Estimates, from a fitted model

The ML-estimated electron affinity E_A of MgAg2SiTe4 (I-4, #82) is on the order of 4.01 electron-volts. The ML-estimated bandgap of La4S3NCl3 is on the order of 3.83 eV. The ML-estimated Knoop hardness of Al2DyCa3As5 is on the order of 2.33 GPa. The ML-estimated Debye temperature θ_D of CuAlZnSe3 (F-43m, #216) is on the order of 287 K. The ML-estimated Young's modulus E of Ga7Al0.2Y0.8O12 is on the order of 231 gigapascals. The ML-estimated elastic constant c12 of Mo3Sb5.72Te1.28 is on the order of 74 GPa. The ML-estimated bandgap of Cs3Bi1.03Sb0.97Br9 is on the order of 2.52 eV. The ML-estimated electrical resistivity ρ of Mn2GeC is on the order of 490 μΩ cm. The ML-estimated enthalpy of formation of GdP4 is on the order of -0.66 eV/atom. The ML-estimated atomic volume of TiAl2O4F2 is on the order of 9.92 Å³. The ML-estimated electrical resistivity ρ of Gd2Fe13.95Mn0.05B is on the order of 23 μΩ cm. The ML-estimated bandgap of Zr0.85Sc0.15O1.9259 is on the order of 6.45 eV.